# Learned estimates of DFT results for known or invented materials (not simulated directly)

Crystal  Theory  Remark  Result
monolayer PdS2 on ZrTe2  ML-r²SCAN+rVV10  -  unrelaxed interfacial cleavage energy 0.26 J m-2
crystalline MoNbN2/a-ZrO2 gate stack  ML-r²SCAN  a learned potential made the glass  work of separation with slabs frozen at the interface geometry 2.32 J m-2